ML estimates for known or invented materials.

compound	space group	functional	predicted band gap [eV]
Bi2Mg10Te7	No. 44	ML-DFT-HSE06	2.0
BaP2Se4	C2/m	ML-DFT-HSE06	1.7
Zn5I2O12	R3	ML-DFT-HSE06	2.7
Ag8Hg4MnSn3Se12S4	No. 99	ML-DFT-HSE06	0.0
Na4BaP2	No. 166	ML-DFT-HSE06	1.5
InSiBiO5	No. 148	ML-DFT-HSE06	4.6
V4Mo6W10C9N6	Pmn21	ML-DFT-HSE06	0.0
CsSnCuBr4	No. 11	ML-DFT-HSE06	3.0